Rough figures, taken from calculations and perturbed at random

[approximate HSE06] Si2N2O (Cmc21), O on N's site next to a vacancy of N: transition level (2+/0) above Ev = 2.33 eV
[approximate HSE06] gallium monoarsenide, O-on-As substitution neighboring a Mg-on-Ga substitution: acceptor level (0/-) above Ev = 0.97 eV
[approximate HSE06] zinc monoxide, O vacancy neighboring a Cu-on-Zn substitution: transition level (+/-) above Ev = 1.55 eV
[approximate HSE06] baddeleyite (zirconium(IV) oxide), C-on-O substitution neighboring an Al-on-Zr substitution (remark: the host may rearrange around Al_Zr–C_O(+5); Al_Zr–C_O(+5) may not be converged): transition level (5+/3+) above Ev = 2.36 eV
[approximate HSE06] carbon (Fd-3m), interstitial C neighboring substitutional Ge (remark: Ge_C–C_i(-2) may not be converged): double acceptor level (-/2-) above Ev = 5.12 eV
[approximate HSE06] baddeleyite-type hafnium(IV) oxide, N-on-O substitution neighboring a Ba-on-Hf substitution: transition level (-/3-) above Ev = 3.57 eV
[approximate HSE06] zircon-type hafnium(IV) silicate, Y-on-Hf substitution neighboring a N-on-O substitution: acceptor level (0/-) above Ev = 2.4 eV
[approximate HSE06] bixbyite In2O3 (Ia-3), N on O's site next to Zn on In's site: transition level (+/-) above Ev = 2.01 eV
[approximate HSE06] β-gallium sesquioxide (C2/m), S-on-O substitution neighboring a Fe-on-Ga substitution: acceptor level (0/-) above Ev = 3.44 eV
[approximate HSE06] cubic Sc2O3 (Ia-3), N on O's site next to Zr on Sc's site: transition level (0/2-) above Ev = 5.33 eV
[approximate HSE06] cubic yttrium sesquioxide, N-on-O substitution: transition level (2+/0) above Ev = 1.74 eV
[approximate HSE06] aluminium nitride, Ti-on-Al substitution neighboring a Si-on-Al substitution: acceptor level (0/-) above Ev = 5.16 eV
[approximate HSE06] beta-trisilicon tetranitride, interstitial O atom neighboring a B-on-Si substitution (remark: B_Si–O_i(0) can rearrange into a lower defect; B_Si–O_i can rearrange into a lower defect): acceptor level (0/-) above Ev = 1.52 eV
[approximate HSE06] 2H-tungsten(IV) selenide, P-on-Se substitution neighboring an O-on-Se substitution: acceptor level (0/-) above Ev = 0.48 eV
[approximate HSE06] zinc-blende Si0.5Ge0.5 (F-43m), interstitial F atom neighboring a Si vacancy, an ordered alloy (remark: v_Si–F_i(0) can rearrange into a lower defect; v_Si–F_i(-1) can rearrange into a lower defect): acceptor level (0/-) above Ev = 0.47 eV
[approximate HSE06] elemental silicon, interstitial F atom neighboring an interstitial C atom (remark: at or just beyond a band edge in HSE06): transition level (2+/0) above Ev = -0.36 eV
[approximate HSE06] 2H-MoS2 (P63/mmc), W on Mo's site next to a vacancy of S: acceptor level (0/-) above Ev = 0.56 eV
[approximate HSE06] alpha-Al2O3 (R-3c), C on Al's site next to Y on Al's site (remark: C_Al–Y_Al(-4) has rearranged away from the named sites; the host may rearrange around C_Al–Y_Al(-4); C_Al–Y_Al(-5) can rearrange into a lower defect; C_Al–Y_Al(-5) has rearranged away from the named sites; the host may rearrange around C_Al–Y_Al(-5); C_Al–Y_Al(-5) may not be converged): transition level (4-/5-) above Ev = 6.61 eV
[approximate HSE06] alpha-quartz silicon(IV) oxide (P3221), Sn-on-Si substitution neighboring a C-on-Si substitution: donor level (+/0) above Ev = 0.91 eV
[approximate HSE06] A-type lanthanum sesquioxide, Zr-on-La substitution neighboring a Ge-on-La substitution (remark: Ge_La–Zr_La(0) has rearranged away from the named sites; the host may rearrange around Ge_La–Zr_La(0)): transition level (2+/0) above Ev = 2.57 eV
[approximate HSE06] ordered Hf0.5Zr0.5O2 (Pc), Sr-on-Hf substitution neighboring a La-on-Hf substitution, an ordered alloy (remark: the host may rearrange around La_Hf–Sr_Hf(+1)): donor level (+/0) above Ev = 0.38 eV
[approximate HSE06] 4H-carborundum, interstitial O atom neighboring a F-on-C substitution (remark: at or just beyond a band edge in HSE06): acceptor level (0/-) above Ev = 3.52 eV
[approximate HSE06] tungstenite (tungsten(IV) sulfide) (P63/mmc), W vacancy neighboring an O-on-S substitution (remark: O_S–v_W(-3) may not be converged): triple acceptor level (2-/3-) above Ev = 1.6 eV
[approximate HSE06] magnesium monoxide, O vacancy neighboring an Al-on-Mg substitution: double donor level (2+/+) above Ev = 3.5 eV